Properties predicted by machine learning (not simulated directly).

Calculations on a-Si21.1Al10.4B4.3O64.2 with ML-r2SCAN+rVV10 (remark: a learned potential made the glass) yield a Young's modulus of 70 GPa.

With ML-r²SCAN, we obtain for the (100) surface of Sr4SbI5 in C2/m a surface energy of 0.2 J/m².

Calculations on the Sn(100)–1L Bi2Te3 interface with ML-r2SCAN+rVV10 with HSE06 band edges (remark: this method failed a lab check) yield an electron barrier of -0.6 eV.

Calculations on the (010) surface of Cr2Fe2Pd3Pt in Pmc21 with ML-r²SCAN yield a work function of 4.5 eV.

With ML-r2SCAN+rVV10, we obtain for RbNaI2 in R-3m a hole mass of 2.1 m_e.

With ML-r2SCAN+rVV10, we obtain for Co(0001)/KMgF3(110) (remark: this method failed a lab check) a work of separation of 0.6 J/m².

Calculations on Ag1 As6 Fe3 Na2 O21 in #4 with ML-r2SCAN+U yield a formation energy of -1.5 eV per atom.

Calculations on amorphous Mn60Sr35Si5 oxide with ML-HSE (remark: a learned potential made the glass) yield an estimated gap with tail states of 3.7 eV.

Calculations on TiSi2(010) (Cmcm) grown on LaVO4(001) with ML-r2SCAN+rVV10 (remark: this method failed a lab check) yield a work of separation of 1.6 J/m².

With ML-HSE06 + SOC, we obtain for In0.5Al0.25Ga0.25As/In0.5625Al0.4375As on GaAs(110) (remark: this method failed a lab check) a hole barrier from the first layer into the second of 0.1 eV.

With ML-r²SCAN, we obtain for Gd1 Pt4 Sb6 Tl5 in #12 a resistivity at 300 K of 70 μΩ cm.

Calculations on C6H10Cu4I4N8Se2 in #2 with ML-HSE yield an estimated band gap of 3.0 eV.